Neural-network predictions for known or invented materials

We ran ML-r2SCAN+rVV10 on the LaSe3 bilayer (remark: this method failed a lab check) and found that its work of separation is 0.343 J/m².

We ran ML-DFT (r2SCAN) on PtSn2 on AlAs(110) and found that its interface energy is 0.85 J/m².

We ran ML-hybrid DFT (HSE06) on InGaFeCu15O16 (space group R-3m) and found that its estimated band gap is 1.39 eV.

When Fe5LaSn2Ba2O13(110) surface (space group No. 46) is calculated with ML-r2SCAN+U, the surface energy is 0.85 J/m2.

When MnK2Se2 (space group No. 64) is calculated with ML-r2SCAN+rVV10 and HSE06, the static dielectric constant is 6.9.

We ran an ML model of a dielectric-dependent hybrid+SOC on β-In0.25Ga1.75O3/β-Al0.25In0.25Ga1.5O3 on β-Al1.25In0.25Ga0.5O3(010) (remark: this method failed a lab check) and found that its electron barrier from the first layer into the second is 0.24 eV.

We ran ML-hybrid DFT (HSE06) on Ba2SbCl (space group Pnma) and found that its estimated band gap is 1.39 eV.

When Mn5Ti3N5 (space group No. 221) is calculated with ML-r2SCAN, quasi-harmonic to first order, the mean linear thermal expansion at 300 K by r2SCAN is 9.3 10⁻⁶/K.